Si3Ge/SiO2 interface | ML-r²SCAN with hybrid band edges (remark: a learned potential made the glass; this method failed a lab check) | electron barrier: 3.44 eV